Estimated by a model fitted to DFT

crystal  space group  system  method  remark  result
rhombohedral LaAlO3  -  Ga on the O sublattice and Mg occupying one Al site side by side  ML-HSE06  shallow levels aren't counted  E_C − ε(-2/-3) 0.68 eV
hafnon, HfSiO4  -  B_Hf-La_Hf pair  estimated HSE06  shallow levels aren't counted  E_C − ε(+1/0) 6.83 eV
monoclinic ZrO2  -  Cu replacing a Zr atom next to a Fe_i interstitial  ML-estimated HSE06  shallow levels aren't counted  distance of the -2/-3 level below the conduction band 0.7 eV
cubic diamond (carbon)  -  substitutional As atom paired with vanadium at an interstitial site  surrogate HSE06  shallow levels aren't counted  donor ionization energy (1+/0) 2.24 eV
bulk 2H-WSe2  -  Mg_W-Co_i pair  ML-predicted HSE06  shallow levels aren't counted  transition level below conduction band (+1/0) 1.41 eV
fluorite CaF2  -  P substituting for F with one C atom in place of a host Ca atom as its nearest neighbour  ML-estimated HSE06  shallow levels aren't counted  charge transition level (+8/+6) below the conduction band minimum 7.94 eV
In0.5Ga0.5As, with In and Ga in alternate (001) planes (the real alloy is mostly random)  -  Be on In's site next to Ta on In's site  ML-estimated HSE06  shallow levels aren't counted  +1/0 transition level relative to the CBM (downward) 0.06 eV
α-Al2O3  -  Zn substituting for Al beside a Ni_Al substitution  ML-predicted HSE06  shallow levels aren't counted  +1/0 transition level relative to the CBM (downward) 7.34 eV
monoclinic HfO2  P21/c  nearest-neighbor pair of substitutional tellurium on the oxygen sublattice and manganese in place of one hafnium atom  ML-estimated HSE06  shallow levels aren't counted  +4/+3 transition level relative to the CBM (downward) 4.5 eV
rock-salt MgO  -  complex of the Cu_i defect and B on the Mg sublattice at nearest-neighbour separation  estimated HSE06  shallow levels aren't counted  charge transition level (-1/-2) below the conduction band minimum 0.22 eV
rutile SnO2  -  nearest-neighbour pair of the S-on-O substitution and an interstitial Mn atom  ML-predicted HSE06  shallow levels aren't counted  charge transition level (+2/+1) below the conduction band minimum 0.75 eV
ZrSiO4  I41/amd  complex of a V_Si vacancy and a Na atom at an interstitial site  surrogate HSE06  shallow levels aren't counted  transition level below conduction band (0/-3) 4.02 eV
beta-Si3N4  -  Ca on Si's site next to Ga on N's site  estimated HSE06  shallow levels aren't counted  -1/-2 thermodynamic level below the CBM 2.01 eV
alpha-SnO  -  Cr interstitial paired with a H_i interstitial  ML-HSE06  shallow levels aren't counted  E_C − ε(+3/+1) 0.41 eV
alpha-quartz SiO2  P3221  interstitial Na with Li at a site normally held by Si as its nearest neighbour  ML-HSE06  shallow levels aren't counted  depth of the +1/0 level below the CBM 6.63 eV
BN  F-43m  single Se atom replacing N in the first coordination shell of a single F atom replacing N  ML-estimated HSE06  shallow levels aren't counted  ε(0/-1) measured down from the conduction band edge 1.02 eV
wurtzite GaN  P63mc  Ge_Ga-Ga_i pair  estimated HSE06  shallow levels aren't counted  transition level below conduction band (+2/0) 0.3 eV
α-quartz GeO2  P3121  nearest-neighbor pair of substitutional In on the Ge sublattice and Be on the Ge site  surrogate HSE06  shallow levels aren't counted  +1/0 transition level relative to the CBM (downward) 4.73 eV
2H-WS2  -  Al-on-W substitution directly beside Cl occupying one S site  ML-predicted HSE06  shallow levels aren't counted  energy of the -1/-2 transition below the conduction band bottom 0.96 eV
HfZrO4  Pc  zinc in place of one zirconium atom beside a sodium atom occupying a hafnium site, an ordered alloy  ML-predicted HSE06  shallow levels aren't counted  distance of the -2/-3 level below the conduction band 3.92 eV
cuprite Cu2O  -  complex of Al replacing a Cu atom and Sb on the Cu site  estimated HSE06  shallow levels aren't counted  +1/0 level below the conduction band minimum 0.61 eV
ZnTe  F-43m  Sn_Zn-Fe_i complex  ML-estimated HSE06  shallow levels aren't counted  +3/+2 transition level relative to the CBM (downward) 2.05 eV
hexagonal La2O3  P-3m1  zinc at a lanthanum site beside carbon at a lanthanum site  ML-estimated HSE06  shallow levels aren't counted  -5/-6 transition level relative to the CBM (downward) 0.77 eV
3C-SiC  -  O on C's site next to W on C's site  ML-predicted HSE06  shallow levels aren't counted  transition level below conduction band (+2/+1) 0.54 eV